# Properties predicted by machine learning for materials that may not exist (not first-principles results)

[ML-r²SCAN] SrIn4P4Se (#160): ε_∞ (r2SCAN) = 8.7
[ML-HSE06, on the structure from r2SCAN+U] VCo2NiGeO7 (C2/m): optical dielectric constant = 4.56
[ML-HSE] CsScGeBr6 (Pm): optical dielectric constant = 3.56
[ML-r2SCANh] KBiTa4O4F16 (#34): optical dielectric constant = 2.49